Learned estimates of DFT results for known or invented materials (not first-principles results):

Formula  Symmetry  Case  Method  Work function [eV]
Cr₂Cu₃MoPt₃S₆ (001) surface  Cm  -  ML-r²SCAN+rVV10  5.22
Ba6Au5P  Immm  (100) surface  ML-r²SCAN  2.50